Estimated by a model fitted to DFT

Task: estimate the ML-r2SCAN+rVV10 result for the NbIr(100)/Pd3Sn(100) interface.
Answer: work of separation 4.64 J/m²

Q: What does ML-r2SCAN+rVV10 give for Pbcn V2C(110) on R-3m Y2C(10-14)?
A: The work of separation is 3.01 J/m².

Q: What does ML-r2SCAN+rVV10 give for the cubic La(111)/cubic ZrO2(111) interface (remark: this method failed a lab check: work of separation)?
A: The work of separation is 1.72 J/m².

Q: What does ML-r2SCAN+rVV10 give for the Au(111)/V3B2(100) interface?
A: The work of separation is 3.57 J/m².